| formula | method | remark | effective work function [eV] |
|---|---|---|---|
| crystalline W3MoN4 on HfO2 | ML-r²SCAN | a learned potential made the glass; this method failed a lab check | 4.8 |
| Ti3Pt on HfO2 | ML-r²SCAN | a learned potential made the glass; this method failed a lab check | 3.6 |